Surrogate-model predictions

3C-SiC (space group F-43m), interstitial Be next to interstitial Fe / ML-estimated hybrid DFT (HSE06) / E_bind (Be(i)⁰ + Fe(i)¹⁺ ⇌ (Be(i)–Fe(i))¹⁺, energy cost of separating the pair): 0.98 eV